Surrogate-model predictions (not first-principles results).

According to ML-r2SCAN meta-GGA, monoclinic Pd2 Pt1 Sr8 (C2/m) has a perceptual lightness L* of 80.2.
According to ML-r2SCAN+U, monoclinic Mg1 O6 Tb2 V1 (P21/c) has a phonon free energy at 50 K of 65.7 meV per atom.
At the ML-r2SCAN+rVV10 level, the TiAl (101)–WO2 (100) (tugarinovite type) interface shows a film–substrate separation of 1.47 Å.
According to ML-r2SCAN meta-GGA, Ba3NF3 (Pm-3m) has a transverse contraction ratio of 0.280.
According to ML-r2SCAN+rVV10, N4H8Br4O2Sn (Pbcn) has a band gap pressure coefficient of 17 meV/GPa.
According to ML-HSE06 hybrid DFT, monoclinic K2 O7 Te1 W1 (P21/c) has an estimated band gap in the presence of spin-orbit coupling of 4.45 eV.
According to ML-r2SCAN+U shifted to the HSE06 gap, ZnNiO3 (P21/c) has a long-wavelength birefringence of 0.260.
At the ML-r2SCAN meta-GGA level, hexagonal Ca1 F6 Gd1 Na1 (P-6) shows a width of the magnon spectrum of 0.160 meV.
At the ML-r2SCAN+rVV10 with HSE06 band edges level, Ca2SnO4 (010) with a ZnAl2O4 (110) overlayer shows a barrier height for electrons going from Ca2SnO4 to ZnAl2O4 of 1.38 eV.
According to ML-r2SCAN meta-GGA, PbAu2Zn9 (R-3m) has a perceptual lightness L* of 88.2.
According to ML-r2SCAN meta-GGA, Sr2Ge3Al (P-6m2) has a reflectance R(λ_dip) of 33.3 %.
At the ML-r2SCAN+U level, hexagonal Mo3 Ni2 O8 (P63mc) shows a minimal lattice thermal conductivity (k_min) of 1.53 W/mK.
According to ML-r2SCAN+U shifted to the HSE06 gap, hexagonal Cu1 F6 Mn1 Sr1 (P-62c) has a photovoltaic efficiency limit of a 0.5 μm film from direct optical transitions of 2.4 %.
According to ML-r2SCAN+U, trigonal F6 Mn1 Sn1 V1 (P-31c) has an estimated band gap in the presence of spin-orbit coupling of 1.83 eV.
At the ML-r2SCAN meta-GGA level, LaSc3Au2 (Pmc21) shows an ε2 at 633 nm of 17.9.
At the ML-r2SCAN meta-GGA level, tetragonal Ag11 Al6 Ba1 La3 (I4/mmm) shows an elastic stiffness C13 of 53 GPa.